Surrogate-model predictions

Formula & Theory & Remark & Ideal work of separation (W$_{sep}$) [J m⁻²] \\
\hline
film of Pm$\bar{3}$n Mo$_{3}$Ga(100) on P6$_{3}$/mmc Ho(10$\bar{1}$0) & ML-r2SCAN+rVV10 & - & 3.6 \\
film of Fm$\bar{3}$m ScSb(100) on Pm$\bar{3}$m Pd$_{3}$Sn(100) & ML-r2SCAN+rVV10 & - & 3.1 \\
Cmcm SrSn(001) on P63/mmc Ru(10-10) & ML-r2SCAN+rVV10 & - & 2.4 \\
Pmc21 AlGaN2(100) [wurtzite (11-20)] on P42/mbc SeO2(100) & ML-r2SCAN+rVV10 & - & 1.1 \\
film of Cmcm YSi(111) on Pa$\bar{3}$ RuS$_{2}$(100) & ML-r2SCAN+rVV10 & this method failed a lab check: work of separation & 1.8 \\
film of Pm$\bar{3}$m BaNbO$_{3}$(100) on Fm$\bar{3}$m CsF(110) & ML-r2SCAN+rVV10 & this method failed a lab check: work of separation & 1.3 \\
film of P6$_{3}$/mmc Dy(10$\bar{1}$0) on P2$_{1}$2$_{1}$2$_{1}$ BaSiO$_{3}$(001) & ML-r2SCAN+rVV10 & this method failed a lab check: work of separation & 1.2 \\
film of Cm ScAl$_{3}$N$_{4}$(010) [wurtzite (11-20)] on P6$_{3}$/mmc MoSe$_{2}$(0001) & ML-r2SCAN+rVV10 & - & 0.4 \\
film of Pm$\bar{3}$m TmTl(100) on Pmc2$_{1}$ AlGaN$_{2}$(100) [wurtzite (11-20)] & ML-r2SCAN+rVV10 & this method failed a lab check: work of separation & 3.3 \\
Pa-3 PdAs2(100) on Fm-3m TiN(100) & ML-r2SCAN+rVV10 & - & 1.6 \\
film of Pca2$_{1}$ HfO$_{2}$(110) on Pa$\bar{3}$ MgTe$_{2}$(110) & ML-r2SCAN+rVV10 & - & 1 \\
film of P6$_{3}$/mmc Tm(0001) on F$\bar{4}$3m YNiSb(110) & ML-r2SCAN+rVV10 & this method failed a lab check: work of separation & 2.4 \\
film of Fdd2 Y$_{3}$Ge$_{5}$(010) on Fm$\bar{3}$m LaS(100) & ML-r2SCAN+rVV10 & - & 1.2 \\
film of P$\bar{6}$m2 GaSe(0001) on F$\bar{4}$3m BAs(110) & ML-r2SCAN+rVV10 & - & 0.3 \\
Pm-3m LaPd3(110) on P63/mmc Hf(10-11) & ML-r2SCAN+rVV10 & - & 3.9 \\
P-3m1 ZrTe2(0001) on P-3m1 SrMg2As2(0001) & ML-r2SCAN+rVV10 & this method failed a lab check: work of separation & 0.5 \\